Estimates, from a fitted model

For each compound: ML-estimated linear expansion coefficient [ppm/°C]; ML-estimated Debye temperature [kelvins]; ML-estimated thermal conductivity κ [W/(m K)]
Ce3IrO8: 8.5 386 5.4
Ba2C3: 13.3 194 2.56
Co(PO2)2: 11.8 406 3.59
Ta0.75Nb0.25: 6.9 252 52
CdAgSb: 21.5 166 13.5
Ba3ZnCr2Si3O13: 9.5 437 2.04
Sr3NdRhO6: 11.6 406 1.55
CoFe(SiO3)2: 9.3 549 3.88
KVWO6: 14.1 318 1.98
Nb2.3Al1.7: 8.5 463 24.4
EuAl2B28: 5.6 989 20.9
K3Sc0.9In0.1Si2O7: 11.1 497 2.20
RbNa7Fe2O6: 21.5 342 1.91
CaGaB: 13.1 437 23.2
NaCdSb: 29.5 179 1.12
Ga0.2Al1.8S3: 10.7 451 2.18
AgZn2InSe4: 7.1 219 1.80
FeZnBi: 18.2 219 7.8
Be2TaN3: 6.4 607 9.9
Al1.996Co0.004SiO5: 7.8 846 9.4
Fe0.6Rh1.4: 9.7 430 40.8
SrAg2O2 [No. 141]: 15.4 231 1.34
Cs0.28Tl0.72F: 31.3 130 0.55
weberite-type Gd3NbO7 [No. 63]: 9.3 424 1.01